formula  symmetry  theory  electronic dielectric constant
Mg<sub>2</sub>Nb<sub>9</sub>InO<sub>18</sub>  Immm, No. 71  ML-PBEsol+U  9